amorphous As28Ge14Se58 was studied in ML-DFT (r2SCAN) (remark: a learned potential made the glass), where its static dielectric constant equals 10.
Within ML-DFT (r2SCAN), Hf0.45Ge0.35Sc0.2O1.5N0.27 glass (remark: a learned potential made the glass) is found to have a static dielectric constant of 16.